ML-DFT-r2SCAN predicts that tetragonal ZnMnPt2 [I4/mmm] has a colour CIELAB (L*) of 82.0. ML-r²SCAN+rVV10 and r²SCAN predicts that TaTc3W4Se7S9 [R3m] has a highest polar longitudinal frequency of 447 cm-1.